At the ML-r²SCAN shifted to the HSE06 gap with spin–orbit coupling level, orthorhombic lithium ruthenium hydride Li4RuH6 in Amm2 shows an onset of direct absorption at 10 per μm of 4.59 eV.
According to ML-r²SCAN and HSE06, orthorhombic manganese copper nickel fluoride Mn2Cu2Ni4F19 in Cmce has a strongest infrared line of 503 cm-1.
At the ML-DFT-r2SCAN level, Si2TaCo2 in P4/mbm shows a states at Fermi level with spin-orbit coupling of 0.472 per eV per atom.
According to ML-DFT-r2SCAN, monoclinic manganese neptunium selenide MnNpSe3 in C2/m has a distance to the next conduction band of its spin of 0.03 eV.